Machine-learning estimates, not calculations

Q: What does estimated r2SCAN give for P_Se with a neighbouring V_Se carrying total charge -1 in ZnSe (space group F-43m) (zinc-blende)?
A: The migration barrier is 2.36 eV.

Task: estimate the ML-predicted HSE06 result for the -1 state of B_Mg with a neighbouring V_Mg in MgO (space group Fm-3m) (rock-salt).
Answer: long-range migration barrier 2.22 eV